Estimated by a model fitted to DFT

At the ML-DFT-HSE06 level, the Si_O-O_i associate in rutile TiO2 (space group P42/mnm) shows a complex binding energy for (Si_O-O_i) (q = +4) from Si_O (q = +4) + O_i (q = 0) (> 0 is attractive) of 1.67 eV.

According to ML-DFT-HSE06, the Pd_C-Si_C associate in 4H-SiC (space group P63mc) has a complex binding energy for (Pd_C-Si_C) (q = 0) from Pd_C (q = 0) + Si_C (q = 0) (> 0 is attractive) of 0.41 eV.

According to ML-estimated DFT-HSE06, the Fe_Al-Ge_Al associate in alpha-Al2O3 (space group R-3c) has a complex binding energy for Fermi level in the middle of the gap (> 0 is attractive) of 0.44 eV.

According to ML-estimated DFT-HSE06, the Ti_W-O_i associate in 2H-WSe2 has a complex binding energy for Fermi level at the valence band maximum (> 0 is attractive) of 0.59 eV.

At the surrogate DFT-HSE06 level, the Sn_La-C_i associate in hexagonal La2O3 (space group P-3m1) shows a complex binding energy for (Sn_La-C_i) (q = +5) from Sn_La (q = +1) + C_i (q = +4) (> 0 is attractive) of 0.41 eV.

According to surrogate DFT-HSE06, the Cd_Ga-Ga_As associate in zinc-blende GaAs has a complex binding energy for (Cd_Ga-Ga_As) (q = -1) from Cd_Ga (q = -1) + Ga_As (q = 0) (> 0 is attractive) of 0.56 eV.

At the surrogate DFT-HSE06 level, the As_N-H_i associate in w-AlN shows a complex binding energy for Fermi level at the conduction band minimum (> 0 is attractive) of 0.28 eV.

According to surrogate DFT-HSE06, the C_Si-Ga_O associate in orthorhombic Si2N2O (space group Cmc21) has a complex binding energy for Fermi level at the valence band maximum (> 0 is attractive) of 2.62 eV.

According to surrogate DFT-HSE06, the Al_Zr-W_Hf associate in monoclinic HfZrO4 (space group Pc) (compositionally ordered alloy) has a complex binding energy for (Al_Zr-W_Hf) (q = -1) from Al_Zr (q = -1) + W_Hf (q = 0) (> 0 is attractive) of 0.09 eV.

According to ML-estimated DFT-HSE06, the Te_O-K_i associate in α-quartz SiO2 has a complex binding energy for neutral defects (> 0 is attractive) of 1.46 eV.

At the ML-estimated DFT-HSE06 level, the Zr_Si-O_i associate in beta-Si3N4 (space group P63/m) shows a complex binding energy for (Zr_Si-O_i) (q = -2) from Zr_Si (q = 0) + O_i (q = -2) (> 0 is attractive) of 1.25 eV.

According to ML-DFT-HSE06, the Be_Ga-Y_Ga associate in beta-Ga2O3 has a complex binding energy for (Be_Ga-Y_Ga) (q = -1) from Be_Ga (q = -1) + Y_Ga (q = 0) (> 0 is attractive) of 0.26 eV.

According to surrogate DFT-HSE06, the I_N-Na_Ga associate in hexagonal GaN has a complex binding energy for Fermi level in the middle of the gap (> 0 is attractive) of 2.55 eV.

According to ML-estimated DFT-HSE06, the Al_Hf-Fe_i associate in baddeleyite-type HfO2 has a complex binding energy for (Al_Hf-Fe_i) (q = +3) from Al_Hf (q = 0) + Fe_i (q = +3) (> 0 is attractive) of 1.98 eV.

At the ML-estimated DFT-HSE06 level, the Ga_Ge-P_O associate in hexagonal GeO2 shows a complex binding energy for neutral defects (> 0 is attractive) of 3.03 eV.

According to ML-DFT-HSE06, the Ag_Si-Mn_i associate in Si-I has a complex binding energy for neutral defects (> 0 is attractive) of 2.03 eV.

According to ML-DFT-HSE06, Hf on Ge's site next to Si on Ge's site in diamond-cubic Ge (space group Fd-3m) has a complex binding energy for Fermi level at the conduction band minimum (> 0 is attractive) of 0.02 eV.

At the ML-DFT-HSE06 level, La on Sr's site next to Ta on Ti's site in tetragonal SrTiO3 (space group I4/mcm) shows a complex binding energy for neutral defects (> 0 is attractive) of -0.18 eV.

At the estimated DFT-HSE06 level, the Se_O-N_i associate in rock-salt MgO shows a complex binding energy for (Se_O-N_i) (q = 0) from Se_O (q = 0) + N_i (q = 0) (> 0 is attractive) of 0.02 eV.

At the ML-estimated DFT-HSE06 level, the As_Zn-Ta_Zn associate in cubic ZnTe (space group F-43m) shows a complex binding energy for neutral defects (> 0 is attractive) of 1.17 eV.

According to ML-estimated DFT-HSE06, the Si_Ga-Be_i associate in zinc-blende GaP (space group F-43m) has a complex binding energy for Fermi level in the middle of the gap (> 0 is attractive) of 0.1 eV.

According to surrogate DFT-HSE06, the Ge_Ga-O_i associate in monoclinic InGaZnO4 (space group P2/m) (compositionally ordered alloy) has a complex binding energy for Fermi level in the middle of the gap (> 0 is attractive) of -0.09 eV.

According to surrogate DFT-HSE06, the C_B-Cd_B associate in hexagonal BN has a complex binding energy for (C_B-Cd_B) (q = -2) from C_B (q = -1) + Cd_B (q = -1) (> 0 is attractive) of 0.48 eV.

At the ML-predicted DFT-HSE06 level, the P_Zn-Sr_Zn associate in sphalerite (ZnS) shows a complex binding energy for Fermi level at the conduction band minimum (> 0 is attractive) of 0.45 eV.